Neural-network predictions for known or invented materials

We ran ML-r²SCAN on orthorhombic BiNbO$_{4}$ (Pnc2, #30) and found that its optical permittivity ε$_{opt}$ is 5.67.

We ran ML-r²SCAN on tetragonal ordered Mg$_{2}$Ge$_{0.5}$Si$_{0.5}$ (P4/mmm, #123) and found that its optical permittivity ε$_{opt}$ is 13.1.

When RbSr2I4Br (Cmcm) is calculated with ML-r²SCAN, the electronic part of the relative permittivity at the r²SCAN level is 3.09.

When monoclinic ordered CaGe$_{8}$Se$_{7.5}$S$_{1.5}$ (P2$_{1}$, #4) is calculated with ML-r2SCAN and HSE06, the optical permittivity ε$_{opt}$ is 10.7.

When Ba2Sc2TiCo2Ge2O13 (P63) is calculated with ML-HSE06, the optical permittivity ε$_{opt}$ is 3.70.

We ran ML-HSE06 on hexagonal Ca$_{2}$Sn$_{3}$O$_{5}$ (P$\bar{6}$, #174) and found that its optical permittivity ε$_{opt}$ is 5.14.

We ran ML-HSE06 on rhombohedral ordered SrTe$_{0.75}$S$_{0.25}$ (R3m, #160) and found that its optical permittivity ε$_{opt}$ is 3.83.

When Be4Al2O7 (C2221) is calculated with ML-HSE06, the optical permittivity ε$_{opt}$ is 2.89.

When monoclinic Ba$_{4}$Ca$_{4}$As$_{2}$P$_{2}$HF$_{3}$ (P2$_{1}$/c, #14) is calculated with ML-r²SCAN, the electronic part of the relative permittivity at the r²SCAN level is 5.93.

We ran ML-r2SCAN+U and HSE06 on triclinic SrMnNi$_{3}$P$_{6}$O$_{22}$ (P$\bar{1}$, #2) and found that its optical permittivity ε$_{opt}$ is 3.60.

We ran ML-HSE06 on KEuO2 (R-3m) and found that its optical permittivity ε$_{opt}$ is 3.35.

When cesium cerium fluoride (Cs3CeF7) (Cm) is calculated with ML-r2SCANh, the optical permittivity ε$_{opt}$ is 2.22.

We ran ML-r²SCAN on orthorhombic Mg$_{7}$GeN$_{6}$ (C222, #21) and found that its electronic part of the relative permittivity at the r²SCAN level is 5.00.

We ran ML-HSE06 on monoclinic Cu$_{2}$Ge$_{5}$Se$_{5}$SO$_{3}$ (Pm, #6) and found that its optical permittivity ε$_{opt}$ is 6.33.

When Li2Mo2O7 (Cmc21) is calculated with ML-HSE06, the optical permittivity ε$_{opt}$ is 4.08.

We ran ML-HSE06 on monoclinic Rb$_{2}$BaP$_{2}$O$_{7}$ (C2/c, #15) and found that its optical permittivity ε$_{opt}$ is 2.46.

We ran ML-HSE06 on monoclinic AlPdF$_{5}$ (C2/c, #15) and found that its optical permittivity ε$_{opt}$ is 2.37.

We ran ML-HSEsol on trigonal SbAsSeS$_{2}$ (P312, #149) and found that its optical permittivity ε$_{opt}$ is 11.4.

When orthorhombic Zn$_{2}$AlPN$_{4}$ (Pmn2$_{1}$, #31) is calculated with ML-r²SCAN, the electronic part of the relative permittivity at the r²SCAN level is 4.75.

We ran ML-r²SCAN on trigonal ordered Mg$_{2.625}$Zn$_{0.375}$MoO$_{6}$ (P$\bar{3}$m1, #164) and found that its optical permittivity ε$_{opt}$ is 3.78.

We ran ML-r²SCAN on orthorhombic BaZrS$_{3}$ (Pnma, #62) and found that its optical permittivity ε$_{opt}$ is 8.1.

We ran ML-r²SCAN on KRb3InGa3Pt4O16 (P-1) and found that its electronic part of the relative permittivity at the r²SCAN level is 3.98.

We ran ML-r²SCAN on Sn4TiO6 (Cc) and found that its optical permittivity ε$_{opt}$ is 5.79.

When monoclinic Na$_{5}$Cu$_{3}$Hf$_{4}$O$_{12}$ (C2/m, #12) is calculated with ML-r2SCAN+U, the optical permittivity ε$_{opt}$ is 3.80.